# Values estimated by a neural network for known or invented materials (not calculations)

When the point defect Va(N) in C17F17NO4Zn in C2, no. 5 is calculated with ML-HSE06 hybrid DFT (remark: further charges may be stable), the (+/0) level relative to the valence band maximum is 0.45 eV.
When the point defect Va(O) in calcium selenate (CaSeO4) in Pm, no. 6 is calculated with ML-DD-RSH-CAM (remark: further charges may be stable), the (+/0) level relative to the valence band maximum is 3.04 eV.
When the point defect Cs(i) in Cs2UO2(N2O7) in Pmmn, no. 59 is calculated with ML-r2SCAN with HSE06 band edges (remark: further charges may be stable), the (+/0) level relative to the valence band maximum is 3.23 eV.
We ran ML-HSE06 hybrid DFT on the point defect Ge(P) in BaP3 in C2/m, no. 12 (remark: further charges may be stable) and found that its (+/0) level relative to the valence band maximum is 0.13 eV.
We ran ML-DD-RSH-CAM on the point defect Sb(Ge) in Lu6Si2GeO15 in C222, no. 21 (remark: further charges may be stable) and found that its (+/0) level relative to the valence band maximum is 5.03 eV.
We ran ML-DD-RSH-CAM on Ge on Ga's site in Ga2Ge2O7 in P21/c (remark: further charges may be stable) and found that its (+/0) level relative to the valence band maximum is 6.09 eV.
We ran ML-HSE06 hybrid DFT on the point defect Sn(Hg) in HgZnSnS4 in I-4, no. 82 (remark: further charges may be stable) and found that its (+/0) level relative to the valence band maximum is 1.40 eV.
When the point defect Sn(In) in silver indium oxide (AgInO2) in R-3m, no. 166 is calculated with ML-r2SCAN with HSE06 band edges (remark: further charges may be stable), the (+/0) level relative to the valence band maximum is 1.51 eV.